Surrogate-model predictions

Within ML-predicted HSE06, Lu on Hf's site next to Sr on Hf's site in HfZrO4 [Pc] (an ordered alloy) is found to have a binding energy (positive if they attract) (Fermi level at the host's own trapped hole's level) of 0.14 eV.